Formula, Symmetry, Theory, Remark, Result
orthorhombic K2Ge2TaNbO10(100) surface, Pna2_1, ML-DFT-r2SCAN, -, surface energy 0.94 J/m2
P4_12_12 TeO2(100)/Fm-3m MnSe(100) interface, -, ML-r²SCAN+rVV10, this method failed a lab check, work of separation 0.54 J/m²